Surrogate-model predictions

Compound  Symmetry  System  Theory  Remark  Result
magnesium monoxide (MgO)  Fm-3m  complex formed by substitutional Li on the Mg site and substitutional In on the Mg site (LiMg–InMg)  ML-estimated HSE06  shallow levels aren't counted  transition level ε(0/−1) measured from the VBM 6.5 eV
tetragonal germanium(IV) oxide  -  complex formed by substitutional Sn on the Ge site and substitutional P on the O site (SnGe–PO)  estimated HSE06  -  binding energy of the complex (P_O^{+3} + Sn_Ge^{0} -> (P_O–Sn_Ge)^{+3}, isolated defects minus complex) 0.4 eV
SiC  F-43m  vanadium migration by the vacancy mechanism, 3C, on Si's site, paired with a vacancy of Si, charge -1  estimated r2SCAN  -  migration barrier 4.63 eV
wurtzite gallium mononitride  -  complex formed by a N-site vacancy and substitutional Ta on the Ga site (VN–TaGa)  ML-HSE06  shallow levels aren't counted  transition level ε(+1/0) measured from the VBM 2.43 eV